At the ML-r²SCAN level, hexagonal CaZn3As3 (P63mc, hexagonal) shows a K_0 of 62 GPa.

According to ML-r²SCAN, SiLaOxNy glass (Si:La = 57:43, O:N = 80:20) (remark: a learned potential made the glass) has an estimated electronic gap counting tail states of 3.5 eV.

According to ML-r2SCAN+rVV10, orthorhombic Cs4K6Ge5F30 (Ibam, orthorhombic) has a shear modulus of 12 GPa.

According to ML-RPBE, the (001) surface of Cu2InBS4 (I-42m) has a RPBE ΔE_ads(*H) of 1.0 eV.

At the ML-r²SCAN level, the a-ZrO2–crystalline RuTa interface, with 4.5 O/nm² at the interface (remark: a learned potential made the glass; this method failed a lab check) shows a metal gate effective work function of 4.2 eV.

According to ML-HSE06, a lithium substitutional on zinc in monoclinic Ba2ZnSi2O7 (C2/c, monoclinic) (remark: further charges may be stable) has a (−1/0) CTL above the VBM of 0.8 eV.

At the ML-r²SCAN level, orthorhombic BaSr2AlGa2Pd6 (Pnma, orthorhombic) shows an ω_p of 3.2 eV.

At the ML-r2SCAN+rVV10 level, a cubic PdCu3(100)/hexagonal InGaO3(0001) junction (remark: this method failed a lab check) shows a W_sep of 1.4 J/m².

At the ML-r2SCAN+U level, CuMoTeO6 (P-421m) shows a m_h of 4 m_0.

According to an ML model of a learned potential, amorphous Sb78Al12Ta10 oxide has a specific mass of 4.6 g/cm^3.

According to ML-r2SCAN and r2SCAN+rVV10, orthorhombic Li4SiS4 (F222, orthorhombic) has an optical dielectric constant of 3.9.

At the ML-r²SCAN level, the tetragonal MgSiP2 (101) surface (I-42d, tetragonal) (from the bulk band edges) shows a valence band maximum below the vacuum level of 5.0 eV.

According to ML-r2SCAN+rVV10, a hexagonal TaSi2(10-10)/rhombohedral Y6WO12(10-11) junction, fit 2 (remark: this method failed a lab check) has a W_sep of 2.1 J/m².

According to ML-HSE06, Nb on Te's site in SrSnTeO6 (P312) (remark: further charges may be stable) has a (−1/0) CTL above the VBM of 1.4 eV.

At the ML-r²SCAN level, Y3RuIn3Si2 (P-62m) shows an ω_p of 2.3 eV.

According to ML-r²SCAN, CaZrTiO6 (P-31m) has a static ε_r of 25.